Estimates, from a fitted model

# ML-estimated energy gap [eV]
Cd12Ti17(Bi4O29)2 is 3.03
Y0.94Ho0.06N is 1.77
NbRbSe5Si is 1.54
BaSiAg2Se4 is 1.79
TlP2O6 (space group P-31m) is 4.71
Ca3N1.25Sb0.75 is 1.34
Cs0.6Rb0.4SnI3 is 1.39
K2AgCl3 is 4.66
Si0.36Ge0.64 is 1.01
Mg2Ge0.02Si0.98 is 0.81
CsLuMo2O8 is 3.93
AgAl5Se8 is 2.81
Ca2NCl is 3.05
TlHgP3O6 is 3.68
K16Eu3Ag2Sb8 is 1.01
Cs4.8Rb0.2P5Se12 is 2.18
DyGeBrO2 is 3.32
Zn6Cd2Sn2Te3Se9 is 1.59
SrZnGeSe4 is 2.45
In1.94Y0.06BP3O12 is 5.39
Ga0.9979Mn0.0021N is 3.31
AlAgSiSe4 is 2.90
Cd3Te2WO10 is 3.78
Tl2Se3 is 1.08
Al0.1Ga0.9P is 2.28
Fe5Se5F (space group P2_1/m) is 0.74
Ca3MgFe2MoO10 is 1.87
KFe2SmO5 is 1.89
Ta2Pd3S8 is 1.18
Cd3Si3Fe2O12 is 2.72
W0.6Mo0.4O3 is 2.64
Tl2Hg3O4 is 2.02